# Learned estimates of DFT results for materials that may not exist

| Crystal | Space group | Case | Functional | Remark | Result |
|---|---|---|---|---|---|
| Na9InC2S9 | P1 | - | ML-r2SCAN | - | optical dielectric constant calculated with r2SCAN 3.64 |
| Na0.5Ag0.5SbO3/KNbO3 on Ba0.5Sr0.5TiO3(001) | - | - | an ML model of a dielectric-dependent hybrid + spin-orbit coupling | this method failed a lab check | ΔE_c (KNbO3 relative to Na0.5Ag0.5SbO3) 0.98 eV |
| Sb(0001) on Sr-ended SrHfO3(101) (orthorhombic perovskite structure) | - | - | ML-r²SCAN+rVV10 with HSE06 band edges | - | Schottky barrier height for electrons 3.75 eV |
| antifluorite K2Te(110) on a tetragonal Si3Ge(110) [diamond structure (100)] substrate | - | - | ML-r²SCAN+rVV10 with HSE06 band edges | - | ΔE_v (K2Te relative to Si3Ge) -1.54 eV |
| GaN channel with an a-Ga0.9Ho0.1O1.09N0.27 dielectric | - | - | ML-r²SCAN with hybrid band edges | a learned potential made the glass; this method failed a lab check; 4f levels left out | electron tunneling barrier 0.31 eV |
| KTa0.5Sb0.5O3/KTaO3 heterostructure (substrate: SrTiO3(001)) | - | - | an ML model of a dielectric-dependent hybrid + spin-orbit coupling | this method failed a lab check | ΔE_v (KTa0.5Sb0.5O3 relative to KTaO3) -0.38 eV |
| amorphous As11Te28Se61 | - | - | ML-r²SCAN+rVV10 | a learned potential made the glass | density ρ 4.81 g/cm3 |
| strontium lutetium copper sulfide SrLuCuS3 | Cmcm | (010) facet | ML-r²SCAN+rVV10 | - | ionization potential 2.66 eV |
| Ru(0001)/CaMoO4(112) stack | - | - | ML-r²SCAN+rVV10 with HSE06 band edges | - | Schottky barrier height for electrons 0.81 eV |
| CuZn(110) on SrSnO3(001) (orthorhombic perovskite structure) | - | - | ML-r²SCAN+rVV10 with HSE06 band edges | - | Schottky barrier height for electrons 0.33 eV |
| β-(Al0.75Ga0.25)2O3/β-Al0.25In0.25Ga1.5O3 heterostructure (substrate: β-Al0.25Ga1.75O3(−201)) | - | - | an ML model of a dielectric-dependent hybrid + spin-orbit coupling | this method failed a lab check | ΔE_c (β-Al0.25In0.25Ga1.5O3 relative to β-Al1.5Ga0.5O3) -1.14 eV |
| strontium calcium hafnium oxide Sr23CaHf4O32 | Cmmm | (201) facet | an ML model of the study of adsorption in HSE06+D4 (starting from r²SCAN's structures) | - | E_ads of OH (HSE06+D4) 0.73 eV |
| barium scandium selenide Ba2Sc2Se5 | Pnna | scandium on the barium site (ScBa) | ML-DD-RSH-CAM | further charges may be stable | (0/-) defect level above the top of the valence band 2.41 eV |
| lanthanum chromium rhodium oxide La8CrRh7O32 | P1 | (111) facet | ML-r2SCAN | - | surface energy 0.81 J/m2 |
| CdIn4As4Se(0001) slab | R3m | from the bulk band edges | ML-HSE06 | - | ionization potential 5.08 eV |
| Ca2As7I | P2_13 | hydrogen interstitial (H_i) | an ML model of the study of a defect (r²SCAN, against HSE06's band edges) | further charges may be stable | ΔE_f of the defect at midgap under optimal growth conditions for its formation 1.50 eV |